Machine-learning estimates, not calculations

At the estimated r²SCAN+rVV10 level, the Be(0001)/Ni2B(112) interface (remark: this method has passed no lab check, and failed one on pairs that react) shows a work of separation (WoS) of 3.92 J m⁻².
At the estimated r²SCAN+rVV10 level, Fe2B(001)/LaPd3(111) shows a work of interfacial separation of 2.9 J m⁻².
At the estimated r²SCAN+rVV10 level, YGe(001)/monoclinic MoO2(10-1) shows a work of interfacial separation of 1.85 J m⁻².
At the estimated r²SCAN+rVV10 level, AlInP2(112) [zincblende (110)]/TiO2(112) (I41/amd) shows a work of interfacial separation of 0.54 J m⁻².
According to estimated r²SCAN+rVV10, NbO(100)/cubic CdS(110) (remark: this method failed a lab check: work of separation) has a work of interfacial separation of 1.99 J m⁻².
At the estimated r²SCAN+rVV10 level, Fm-3m PrH2(111) on C2/c BiVO4(110) (remark: this method failed a lab check: work of separation) shows a work of interfacial separation of 1.72 J m⁻².
At the estimated r²SCAN+rVV10 level, Fm-3m Th(111) on P-3m1 ThCu2P2(0001) (remark: this method failed a lab check: work of separation) shows a work of interfacial separation of 2.39 J m⁻².
According to estimated r²SCAN+rVV10, the Na(110)/ZrSi(111) interface (remark: this method has passed no lab check, and failed one on pairs that react) has a work of separation (WoS) of 1.09 J m⁻².